Values estimated by a neural network (not first-principles results).

When O on S's site in Tb2S3 (Pnma) (in the growth that favours it most) is calculated with ML-r²SCAN with HSE06 band edges (remark: further charges may be stable), the defect formation energy at mid-gap is 0.9 eV.
When interstitial H in As4Se3 (Pnma) is calculated with an ML model of the study of a defect (r²SCAN+rVV10, against HSE06's band edges) (remark: further charges may be stable), the defect formation energy at mid-gap under the most favorable growth conditions is 1.5 eV.
When a Se vacancy defect in Li₂MnSnSe₄ (I4̄) (in the growth that favours it most) is calculated with ML-r²SCAN with HSE06 band edges (remark: further charges may be stable), the defect formation energy at mid-gap is 1.5 eV.
When an O vacancy defect in Ba₂AgRhO₃F₂ (P1) (in the growth that favours it most) is calculated with ML-r²SCAN with HSE06 band edges (remark: further charges may be stable), the defect formation energy at mid-gap is 1.7 eV.
When Co replacing Ge in low-temperature Ru₂Ge₃ (in the growth that favours it most) is calculated with ML-r²SCAN with HSE06 band edges (remark: further charges may be stable), the defect formation energy at mid-gap is 1.4 eV.
When interstitial H in SrSn(PO₄)₂ (C2/c) (in the growth that favours it most) is calculated with ML-r²SCAN with HSE06 band edges (remark: further charges may be stable), the defect formation energy at mid-gap is 0.7 eV.
When the K self-interstitial in KSi₂O₃N (P6₃22) (in the growth that favours it most) is calculated with ML-r²SCAN with HSE06 band edges (remark: further charges may be stable), the defect formation energy at mid-gap is 0.8 eV.
We ran an ML model of the study of a defect (r²SCAN, against HSE06's band edges, with one trapped carrier's self-interaction removed) on Mo replacing vanadium in Zn₂V₂O₇ (C2/m) (remark: further charges may be stable) and found that its defect formation energy at mid-gap under the most favorable growth conditions is -0.9 eV.
We ran ML-r²SCAN+rVV10 with HSE06 band edges on Bi vacancy in Sr6Bi2AsP (P21/c) (in the growth that favours it most) (remark: further charges may be stable) and found that its defect formation energy at mid-gap is 1.5 eV.
When interstitial H in GaS (P6₃/mmc) is calculated with an ML model of the study of a defect (r²SCAN+rVV10, against HSE06's band edges) (remark: further charges may be stable), the defect formation energy at mid-gap under the most favorable growth conditions is 1.9 eV.
We ran ML-r²SCAN with HSE06 band edges on C replacing Ge in Ca₅CdGe₂SbP₃ (P2₁/m) (in the growth that favours it most) (remark: further charges may be stable) and found that its defect formation energy at mid-gap is 2.9 eV.
We ran an ML model of the study of a defect (r²SCAN+rVV10, against HSE06's band edges, with one trapped carrier's self-interaction removed) on Sb replacing S in Al₄SnS₇ (Pmn2₁) (remark: further charges may be stable) and found that its defect formation energy at mid-gap under the most favorable growth conditions is 1.5 eV.
When F replacing Se in Ge₄Se₉ (Pca2₁) (in the growth that favours it most) is calculated with ML-r²SCAN+rVV10 with HSE06 band edges (remark: further charges may be stable), the defect formation energy at mid-gap is 1.3 eV.
When Cr on Hf's site in HfS2 (P-3m1) (in the growth that favours it most) is calculated with ML-r²SCAN+rVV10 with HSE06 band edges (remark: further charges may be stable), the defect formation energy at mid-gap is 0.6 eV.
We ran an ML model of the study of a defect (r²SCAN, against HSE06's band edges) on Li replacing Zn in ZnSnN₂ (Pna2₁) (remark: further charges may be stable) and found that its defect formation energy at mid-gap under the most favorable growth conditions is 1.7 eV.
We ran an ML model of the study of a defect (r²SCAN+rVV10, against HSE06's band edges) on In replacing Pb in PbS (Pnma) (remark: further charges may be stable) and found that its defect formation energy at mid-gap under the most favorable growth conditions is 0.5 eV.
When Sb on Sn's site in Ba2SnO6 (P-31m) is calculated with an ML model of the study of a defect (r²SCAN, against HSE06's band edges) (remark: further charges may be stable), the defect formation energy at mid-gap under the most favorable growth conditions is -0.3 eV.
When Si replacing Ga in Ga₄As₃P (P4̄3m) is calculated with an ML model of the study of a defect (r²SCAN, against HSE06's band edges) (remark: further charges may be stable), the defect formation energy at mid-gap under the most favorable growth conditions is 0.4 eV.
We ran an ML model of the study of a defect (r²SCAN, against HSE06's band edges) on Fe on S's site in Cd4OS3 (Pmn21) (remark: further charges may be stable) and found that its defect formation energy at mid-gap under the most favorable growth conditions is 1.2 eV.
We ran ML-r²SCAN with HSE06 band edges on interstitial Rh in YRh3O6 (P21/m) (in the growth that favours it most) (remark: further charges may be stable) and found that its defect formation energy at mid-gap is 5.5 eV.
When interstitial H in Y₃GaTe₆ (Cmc2₁) (in the growth that favours it most) is calculated with ML-r²SCAN+rVV10 with HSE06 band edges (remark: further charges may be stable), the defect formation energy at mid-gap is 1.6 eV.
When N replacing Se in YSc₃Se₆ (P2₁/m) (in the growth that favours it most) is calculated with ML-r²SCAN with HSE06 band edges (remark: further charges may be stable), the defect formation energy at mid-gap is 1.3 eV.
We ran an ML model of the study of a defect (r²SCAN+rVV10, against HSE06's band edges) on interstitial H in BaAgTeF (P4/mmm) (remark: further charges may be stable) and found that its defect formation energy at mid-gap under the most favorable growth conditions is 2.1 eV.